formula & symmetry & theory & average electron effective mass [mₑ] \\
\hline
CaZrF$_6$ (calcium hexafluorozirconate) & P312, no. 149 & ML-r²SCAN & 14.0 \\
Cu5Zn4Te3O18 & C2/c & ML-r²SCAN+U & 10.8 \\